Estimates from a network trained on simulations for real and hypothetical materials

With ML-r2SCAN meta-GGA, we obtain for rhombohedral Li₇Sc₇SiPt₃Au₇ (space group R3) a minimum unscreened plasma frequency of 2.4 eV.
With ML-r²SCAN+rVV10, we obtain for a film of Y₂BiO₂(103) on Cu₃Sn(100), fit 2 a minimum atom–atom distance between film and substrate of 2.1 Å.
With ML-r2SCAN meta-GGA, we obtain for orthorhombic VLa₃N₄ (space group Pmn2₁) a cohesive energy with SOC of 5.8 eV/atom.
Calculations on monoclinic MnCeBa₃ (space group C2/m) with ML-r2SCAN meta-GGA yield a luminous transmittance T_lum for a 10 nm thin film of 36 %.
Calculations on monoclinic InMnPbBr₅ (space group C2/c) with ML-r²SCAN+U+rVV10 yield a total magnetic moment per atom of 0.00 μ_B/atom.
Calculations on trigonal MoCuS₂ (space group P3̄) with ML-r²SCAN+rVV10 yield a cohesive energy with SOC of 4.7 eV/atom.
With ML-r2SCAN meta-GGA, we obtain for tetragonal Gd₂SiAl (space group P4mm) an imaginary part of the interband dielectric function at 2 eV of 17.
With ML-r2SCAN meta-GGA, we obtain for the tetragonal Rh₂LaP₂(001) surface (space group I4/mmm) a mean tensile surface stress (τ11 + τ22)/2 of 1.4 N/m.
Calculations on orthorhombic V₂CdO₆ (space group Pbca) with ML-r2SCAN meta-GGA yield an estimated band gap with SOC of 2.6 eV.
With ML-HSE06 hybrid DFT, we obtain for GeSe (space group P21/m) an estimated direct band gap of 0.7 eV.
Calculations on CaTaGeNO6 (space group P-3m1) with ML-r²SCAN+U shifted to the HSE06 gap yield an ideal solar cell efficiency η (thickness L = 0.5 μm, direct absorption) of 0 %.
Calculations on amorphous yttrium zinc oxynitride (Zn/(Y+Zn) = 0.1, N/(N+O) = 0.5) with ML-r²SCAN+rVV10 (remark: a learned potential made the glass) yield an average bond length d_avg of 2.30 Å.
With ML-r2SCAN meta-GGA, we obtain for monoclinic BaCsBSe₃ (space group P2₁/c) an electronic polarisability of 23 Å³ per formula unit.
Calculations on rhombohedral Cd₄La₂Se₂S₄O (space group R3̄m) with ML-r²SCAN+rVV10 shifted to the HSE06 gap yield an absorption coefficient at 589 nm from direct transitions of 0 per μm.
Calculations on the monoclinic WSr₃N₄(100) surface (space group C2/c) with ML-r2SCAN meta-GGA yield a filled surface-state level above Ev of 0.27 eV.
Calculations on tetragonal CuNi₂Ta (space group I4/mmm) with ML-r2SCAN meta-GGA yield a wavelength of the dip in reflectivity of 570 nm.